README: all listed values are machine-learned estimates of what the stated method would give and should not be cited as calculations or measurements. Some random noise has been added.

With exchange and correlation described by ML-predicted HSE06, the pair dissociation energy (energy needed to split the neutral pair into isolated neutral defects) for substitutional Pt on the Si site with a single Ta interstitial as its nearest neighbour in SiC (P63mc) is 4.77 eV.
Property: pair binding energy (neutral charge states, negative if unbound); system: Ni occupying one Ga site and the Pt_Ga substitutional defect side by side in zinc-blende GaAs; ML-predicted HSE06 value: about 0.1 eV.
For a single Ta interstitial captured by the V_O defect in rutile TiO2, ML-predicted HSE06 gives the binding energy (drop in energy from two distant neutral defects to one neutral pair) as -1.1 eV.
Based on ML-predicted HSE06, the binding energy (separated minus paired, all defects neutral) for the 1NN complex of the C_As substitutional defect with the C-on-B substitution in BAs is estimated at 1.33 eV.
For the nearest-neighbour configuration of an extra Mn atom between lattice sites and N occupying one O site in polar orthorhombic HfO2, the binding energy (drop in energy from two distant neutral defects to one neutral pair) at the ML-predicted HSE06 level of theory is 4.4 eV.
Density functional theory with ML-predicted HSE06 puts the neutral-pair binding energy (positive when the pair is more stable than its separate neutral parts) for a single C interstitial immediately neighbouring Sb occupying one Al site in θ-Al2O3 at 3.15 eV.
The ML-predicted HSE06 functional places the binding energy for Cu on the Mg sublattice directly beside a vacancy on the Mg sublattice in MgO (Fm-3m) (remark: all defects neutral) at 0.0 eV.
Method: ML-predicted HSE06; property: pairing energy (isolated neutral defects minus neutral pair, positive if bound); structure: a pair of adjacent defects in fluorite CaF2 comprising the Cl_F substitutional defect and a single Si atom replacing Ca; value: about 0.59 eV.
ML-predicted HSE06 | Ge occupying one Zn site and a single As atom replacing S on neighbouring sites in ZnS (remark: all defects neutral) | binding energy | about 4.20 eV
The ML-predicted HSE06 value of the pair stabilization energy (energy saved by combining two neutral defects into a neutral complex) for the nearest-neighbour pair of the Pt interstitial and substitutional Ta on the Ce site in CeO2 (Fm-3m) is 2.1 eV.
Checked the ML-predicted HSE06 defect-pair binding energy for the 1NN complex of interstitial C with a single Br atom replacing O in α-quartz SiO2 (remark: all defects neutral) and got about 1.64 eV.
We report the ML-predicted HSE06 binding energy (cost of moving the two defects far apart, all species neutral) for Cl at an interstitial site directly beside H at a site normally held by O in θ-Al2O3 as about 3.5 eV.
Property: pair binding strength (energy by which the neutral pair lies below its separate neutral constituents); system: the Ru_i defect and the Ta_i defect side by side in Cu2O; ML-predicted HSE06 value: 1.8 eV.
Density functional theory with ML-predicted HSE06 puts the complex binding energy (sum of the two neutral formation energies minus that of the neutral pair) for Li at a site normally held by In in the first coordination shell of Sn at a site normally held by In in In2O3 at 2.6 eV.
In the ML-predicted HSE06 description of an extra B atom between lattice sites as a nearest neighbour of F substituting for O in ZrSiO4, the pair binding energy (energy of the isolated neutral defects minus that of the neutral pair) is -0.60 eV.
We report the ML-predicted HSE06 binding energy for θ-Al2O3 with Br occupying one O site sitting right next to substitutional Ag on the Al site (remark: all defects neutral) as 5.16 eV.
